ML estimates.

| crystal | symmetry | case | method | thermal-conductivity-weighted median phonon group velocity [km s⁻¹] |
|---|---|---|---|---|
| monoclinic MnSrAs2 | No. 14 | at 300 K | ML-r²SCAN | 1.9 |
| tetragonal SnZnMgSe4 | No. 82 | at 300 K | ML-r2SCAN+rVV10 | 1.9 |
| monoclinic BiIrP | No. 14 | at 300 K | ML-r²SCAN | 2.2 |
| cubic Ta2Sr2O7 | No. 227 | at 300 K | ML-r²SCAN | 2.9 |
| orthorhombic AlCuCa2O5 | No. 46 | at 300 K | ML-r²SCAN | 3.9 |
| tetragonal Ni2ZnO4 | No. 141 | at 300 K | ML-r2SCAN+U | 3.6 |
| InSbO3 | Pnma | at 300 K | ML-r2SCAN+rVV10 | 2.4 |
| Ba2TeO5 | Cm | at 300 K | ML-r2SCAN+rVV10 | 2.2 |
| monoclinic Tb2OTe2 | No. 14 | at 300 K | ML-r²SCAN | 1.8 |
| triclinic Bi2Fe4K9I9F18 | No. 2 | at 300 K | ML-r2SCAN+U | 1.4 |
| MnV2O6 | C2/m | at 300 K | ML-r2SCAN+U | 3.2 |
| monoclinic PtSmKO3 | No. 12 | at 300 K | ML-r²SCAN | 2.5 |